Estimates, from a fitted model

For each compound: ML-estimated out-of-plane lattice constant [Å]; ML-estimated formation enthalpy per atom [eV atom⁻¹]; ML-estimated Debye temperature [K]; ML-estimated melting point [K]
P63/mmc Mg3Mn = 7.29 0.05 390 1023
Al$_{3}$Ga$_{1.5}$Cu$_{0.5}$ (P-3m1, No. 164) = 7.35 -0.09 370 731
KAlS$_{2}$ (R-3m, No. 166) = 11.08 -1.6 260 1220
BaYb$_{6}$Ge$_{3}$B$_{6}$O$_{24}$F$_{2}$ (P3, No. 143) = 6.30 -3.1 480 1801
Ba$_{7}$ClF$_{6}$ (P-6, No. 174) = 7.63 -3.0 200 1261
CeSeF (P4/nmm, No. 129) = 7.80 -3.2 300 1974
In$_{3}$NiGaS$_{7}$ (P6$_{3}$, No. 173) = 10.08 -0.75 250 1297
P-6m2 La15Ga44Pd52 = 5.37 -0.79 270 1438
Eu$_{2}$Ga$_{3}$Au$_{6}$ (R-3c, No. 167) = 8.83 -0.59 150 1100
P4/mbm Zn10NiSi8Pt18 = 4.598 -0.60 270 1385
I4/mmm BaCo2Sb2 = 14.24 -0.46 250 1384
Eu$_{26}$In$_{9}$Ni$_{8}$ (P4/mbm, No. 127) = 6.86 -0.40 160 922
InTe$_{2}$I$_{5}$ (I4/mcm, No. 140) = 13.55 -0.32 120 563
Cs$_{2}$ZrGe$_{3}$O$_{9}$ (P6$_{3}$/m, No. 176) = 9.55 -2.4 370 1607
hexagonal HfO9Si3Sr (P-6c2, hexagonal) = 9.48 -3.4 510 1954
Sb$_{3}$Zr$_{5}$Os (P6$_{3}$/mcm, No. 193) = 4.758 -0.8 290 2247
P63/mmc Li3Cu2Sn4 = 12.67 -0.27 270 837
I4/mmm Rb2MgF4 = 14.97 -3.4 340 1116
R-3m CsYS2 = 23.47 -2.2 270 1887
CoPb$_{2}$O$_{3}$F (P6$_{3}$/m, No. 176) = 8.37 -1.4 210 1144
Ti$_{2}$Mo$_{2}$RhC$_{3}$ (P6$_{3}$/mmc, No. 194) = 12.05 -0.57 580 2282
KMgScF$_{6}$ (P321, No. 150) = 7.31 -3.9 430 1206
I41md TbAgSe2 = 7.01 -1.4 210 1448
Ti$_{5.024}$Si$_{2.44}$Sc$_{0.0054}$Al$_{0.5306}$ (P6$_{3}$/mcm, No. 193) = 5.39 -0.73 560 2199
P41212 B2Pb1.98Mg0.02S5 = 9.85 -0.53 210 1015
I4/mmm Sn0.8Pb0.2 = 6.65 -0.03 140 491
TmCs$_{3}$P$_{2}$O$_{8}$ (P-3m1, No. 164) = 8.80 -2.9 290 1546
P42/mnm NaCoCrF6 = 8.02 -2.8 420 1195
GdAgBi$_{2}$ (P4/nmm, No. 129) = 9.85 -0.57 170 1169
hexagonal Ag6Au3C6DyN6O3 (P63/mcm, No. 193) = 9.10 -0.06 160 769
AgCrTe$_{2}$ (R-3m, No. 166) = 19.41 -0.32 140 1125
P-62m NaCaSb = 5.20 -0.9 270 1364